ML estimates for materials that may not exist:

crystal	space group	case	functional	remark	result
HfCu2Zn2	Pmmn, No. 59	(012) surface	ML-DFT (r2SCAN)	-	work function 4.25 eV
a-SiO2/a-HfO2 heterostructure with a ternary oxide interlayer of 75 cation% V and 25 cation% Rb	-	-	ML-DFT (r2SCAN)	a learned potential made the glass; this method failed a lab check; the HfO2 is largely crystalline	threshold shift -0.885 V
non-crystalline Mg31.1La19.9O25N24	-	-	ML-r2SCAN+rVV10	a learned potential made the glass	Young's modulus 87 GPa
trigonal HfTe2(0001)/monoclinic Y2MoO6(110)	-	-	ML-r2SCAN+rVV10 with HSE06 band edges	this method failed a lab check	electron barrier 0.80 eV
rhombohedral Bi2Te2Se(0001)/chalcopyrite CuBS2(103), coincidence cell 4	-	-	ML-r2SCAN+rVV10	this method failed a lab check	work of separation 0.29 J/m²
AlCrCd4Te7P2	Pnma, No. 62	-	ML-r2SCAN+rVV10	-	hole mass 1.05 m_e
Ir(111) deposited on orthorhombic perovskite-type LaInO3(010)	-	-	ML-r2SCAN+rVV10 with HSE06 band edges	-	electron barrier 2.16 eV
NbCoB8	P2/m, No. 10	(011) surface	ML-DFT (r2SCAN)	-	work function 5.09 eV
Ti(0001) on TiSi-ended Ti5Si3(10−11) (Mn5Si3 structure)	-	-	ML-r2SCAN+rVV10	this method failed a lab check	work of separation 4.04 J/m²
ZnGeF6	R-3, No. 148	-	ML-DFT (r2SCAN)	-	electronic permittivity 2.24
Rb5LiNiSi2O8	C2/c	(001) surface	ML-r2SCAN+U+rVV10	-	ionization energy 3.22 eV
HfTiAl	P-3m1, No. 164	(20-21) surface	ML-DFT (r2SCAN)	-	surface energy 2.03 J/m2
TiNi2Ga/InGaP2(001) stack	-	-	ML-r2SCAN with HSE06 band edges	this method failed a lab check	electron barrier 0.66 eV
Ag(001) on Nb2C(0001) (anti-CdI2 structure)	-	-	ML-r2SCAN+rVV10	this method failed a lab check	work of separation 3.17 J/m²
Sr0.5Ca0.5SnO3/BaSnO3 on Ba0.5Sr0.5Hf0.25Sn0.75O3(001)	-	-	an ML model of a dielectric-dependent hybrid + spin-orbit coupling	this method failed a lab check	hole barrier from the first layer into the second -0.13 eV
P-62m TaN(10-10) on R-3m MgCN2(11-20)	-	-	ML-r2SCAN+rVV10 with HSE06 band edges	this method failed a lab check	electron barrier 2.07 eV